Formula & Symmetry & System & Functional & Result \\
\hline
Mn₃Co₂(111̄) surface & C2/c, No. 15 & - & ML-r²SCAN & adsorption energy of CO by r2SCAN -2.09 eV \\
Hf₄C₃(100) surface & C2/m, No. 12 & - & an ML model of the study of adsorption in HSE06 (starting from r2SCAN's structures) & adsorption energy of Cl by HSE06 -3.23 eV \\
ZrSe2 & P-3m1 & (0001) surface & ML-RPBE & adsorption energy of H by RPBE 1.19 eV \\
SrCoO₂(0001) surface & P3₁21, No. 152 & - & an ML model of the study of adsorption in HSE06+D4 (starting from r2SCAN+rVV10's structures) & adsorption energy of H by HSE06+D4 -0.47 eV \\
YCu₄Ga(010) surface & Cmmm, No. 65 & - & ML-RPBE & adsorption energy of N by RPBE -0.56 eV \\
Al₂PtP₆(101) surface & Immm, No. 71 & - & ML-RPBE & adsorption energy of H by RPBE -0.26 eV \\
FePd (iron palladium) & R3̄m, No. 166 & (101̄1) slab & ML-RPBE & adsorption energy of H by RPBE -0.26 eV \\
In₂GeSe(0001) surface & P3̄m1, No. 164 & - & ML-RPBE & adsorption energy of CO by RPBE 0.09 eV \\
Ti₁₅Sn₃SN₈(0001) surface & R3, No. 146 & - & ML-RPBE & adsorption energy of O by RPBE -2.67 eV \\
LaNiY & P-62m & (11-21) surface & ML-RPBE & adsorption energy of OH by RPBE -2.17 eV \\
SmZr2N3 & P-3m1 & (10-12) surface & an ML model of the study of adsorption in HSE06+D4 (starting from r2SCAN's structures) & adsorption energy of H by HSE06+D4 -0.50 eV \\
Zr₂NiIr(001) surface & Amm2, No. 38 & - & ML-RPBE & adsorption energy of H by RPBE -0.69 eV \\
CaCr₅Ir₄₂(0001) surface & P3̄m1, No. 164 & - & ML-RPBE & adsorption energy of O by RPBE 0.36 eV \\
CaTlIr2O7 & R-3 & (01-12) surface & ML-r²SCAN & adsorption energy of OOH by r2SCAN 3.46 eV \\
NbZn6S8 & P-1 & (012) surface & ML-RPBE & adsorption energy of O by RPBE -0.11 eV \\
ZrRh₂Zn(110) surface & Fm3̄m, No. 225 & - & ML-RPBE & adsorption energy of C by RPBE 2.09 eV \\
La₉Co₂Sn₃(011̄1) surface & P3̄m1, No. 164 & - & an ML model of the study of adsorption in HSE06+D4 (starting from r2SCAN's structures) & adsorption energy of CO by HSE06+D4 -2.65 eV \\
Ca₂AuZn₂(201̄) surface & C2/m, No. 12 & - & an ML model of the study of adsorption in HSE06 (starting from r2SCAN's structures) & adsorption energy of O by HSE06 -1.53 eV \\
Ir₈ON₃(001) surface & C2/m, No. 12 & - & ML-BEEF-vdW, on RPBE's structures & adsorption energy of H by BEEF-vdW -0.69 eV \\
Er₂CTe(112̄3) surface & R3̄m, No. 166 & - & ML-RPBE & adsorption energy of H by RPBE -0.68 eV \\
FeRh3Al4 & Im-3m & (110) surface & ML-BEEF-vdW, on RPBE's structures & adsorption energy of S by BEEF-vdW -1.78 eV \\
LaPd₂Au₃(101̄0) surface & P6/mmm, No. 191 & - & ML-RPBE & adsorption energy of O by RPBE -1.12 eV \\
CoAl (cobalt aluminide) & Pm3̄m, No. 221 & (100) slab & an ML model of the study of adsorption in HSE06 (starting from r2SCAN's structures) & adsorption energy of N by HSE06 -1.40 eV \\
Cs₂Cr₄O₁₃(010) surface & Pc, No. 7 & - & an ML model of the study of adsorption in HSE06+D4 (starting from r2SCAN's structures) & adsorption energy of H by HSE06+D4 -1.23 eV \\
Mg₄AgZn(001) surface & I422, No. 97 & - & ML-RPBE & adsorption energy of S by RPBE -1.80 eV \\
Na₄Zr₂CuNi₃(001) surface & Amm2, No. 38 & - & ML-RPBE & adsorption energy of H by RPBE -0.27 eV \\
TlInSe₃S₉(100) surface & P2₁/c, No. 14 & - & an ML model of the study of adsorption in HSE06 (starting from r2SCAN+rVV10's structures) & adsorption energy of CO by HSE06 -0.04 eV \\
Hf6Si7 & R-3m & (0001) surface & ML-RPBE & adsorption energy of H by RPBE -0.19 eV \\
VFe₉Co₂Si₄(110) surface & P4mm, No. 99 & - & ML-RPBE & adsorption energy of S by RPBE -2.37 eV \\
ZnMoSeO6 & P21/m & (11-1) surface & ML-RPBE & adsorption energy of N by RPBE 2.74 eV \\
ScTc₄Ge₂(211) surface & P4₂/mnm, No. 136 & - & ML-RPBE & adsorption energy of Cl by RPBE -1.69 eV \\
PdTiZn₂(102) surface & P4/mmm, No. 123 & - & an ML model of the study of adsorption in HSE06+D4 (starting from r2SCAN's structures) & adsorption energy of N by HSE06+D4 -2.07 eV \\